Estimates, from a fitted model

# ML-estimated total thermal conductivity [W/m·K]
YbMnBi: 2.32
SrInO(BO3): 3.49
Cd0.63Cu0.37S: 2.85
Ca2.958Mn0.0023Ba0.0008Fe0.099Al1.94Si3O12: 7.3
Ti4CoSb2: 3.46
FeAs7SeS18: 1.98
TlLaS2: 1.22
Sr0.982Ca1.004Fe0.011Co0.0029Ni0.0002C2O6: 2.23
GeSe0.8S0.2: 1.37
Cd2Si: 7.4
Rb2SnCdTe4: 0.57
YbTeF: 1.77
Yb3Fe5O12: 5.2
Mg0.9Co0.1SiN2Yb0.02O0.03 (space group Pna21, no. 33): 11.7
Ba1.84Ca0.16Zn0.2B2S5.2: 1.03
Rb4O3 (space group P21/c, no. 14): 1.11
Na3Mg3As4Ga: 2.07
LiTl3Te2: 0.50
Cs3Lu2I6Cl3 (space group P-3m1, no. 164): 0.462
KTb(WS4)2: 1.46
CrTe3Sn: 1.20
SeS2: 2.19
HoTa3O9: 2.18
Mg2Mn3W3O11: 4.06
BaIn2Te6Si: 0.467
Ta2EuS6: 2.10
Sc5O8 (space group C2/m, no. 12): 11.0
RbSbAg2: 0.86
Eu5Al1.68Sb6Pt0.32: 1.05
Nb6N5: 27.6
SrGeP2S8: 1.17
SrSe3: 1.16